Machine-learning estimates, not calculations

ML-r²SCAN+rVV10 predicts that the rhombohedral RbDyO₂(0001)/cubic InP(100) interface has a work of separation W_sep of 0.44 J/m².
ML-r²SCAN+rVV10 gives the cubic LaSn₃(110)/hexagonal Mg(0001) interface a work of separation W_sep of 1.15 J/m².
ML-r²SCAN+rVV10 gives the α-GaF₃(10-14)/cubic ZnSe(110) interface a work of separation W_sep of 0.68 J/m².
ML-r²SCAN+rVV10 gives the rhombohedral perovskite LaCuO₃(11-20)/tetragonal NbRu(101) interface a work of separation W_sep of 5.13 J/m².
ML-r²SCAN+rVV10 predicts that the orthorhombic SrSn(010)/monoclinic ZrS₃(001) interface (remark: this method failed a lab check: work of separation) has a work of separation W_sep of 0.85 J/m².
ML-r²SCAN+rVV10 predicts that the orthorhombic Sr₃P₄(100)/orthorhombic PdSe₂(001) interface has a work of separation W_sep of 0.79 J/m².
ML-r²SCAN+rVV10 gives the hexagonal Zr₅Si₃(10-10)/cubic MgSe(100) interface (remark: this method failed a lab check: work of separation) a work of separation W_sep of 1.79 J/m².
ML-r²SCAN+rVV10 gives the hexagonal Ru(10-10)/tetragonal KN₃(100) interface (remark: this method failed a lab check: work of separation) a work of separation W_sep of 1.03 J/m².
ML-r²SCAN+rVV10 gives the ε-GaSe(0001)/scheelite-type CaWO₄(112) interface a work of separation W_sep of 0.25 J/m².
ML-r²SCAN+rVV10 predicts that the face-centered cubic Pd(100)/cubic ZnSe(100) interface (remark: this method failed a lab check: work of separation) has a work of separation W_sep of 2.18 J/m².
ML-r²SCAN+rVV10 gives the face-centered cubic Rh(111)/NaCl-type GdSb(100) interface a work of separation W_sep of 3.08 J/m².
ML-r²SCAN+rVV10 predicts that the cubic HoTl(110)/rhombohedral KSmS₂(10-14) interface (remark: this method failed a lab check: work of separation) has a work of separation W_sep of 1.02 J/m².